These calculated values have been blurred a little, so none is exact

1. HfZrO4 in Pc, carbon in place of one oxygen atom, an ordered alloy: approximate HSE06 (remark: the host may rearrange around C_O(+4)) +4/+3 level, VBM-referenced 2.85 eV
2. monoclinic Ga2O3, Be_Ga substitution next to Fe on the Ga site: approximate HSE06 thermodynamic +1/0 level above the valence band 0.51 eV
3. polar orthorhombic HfO2, O vacancy paired with the O vacancy: approximate HSE06 location of ε(+4/+2) above the valence band edge 3.35 eV
4. w-AlN, complex of a Be_Al substitution and Mg replacing an Al atom: approximate HSE06 transition level above valence band (0/-1) 0.97 eV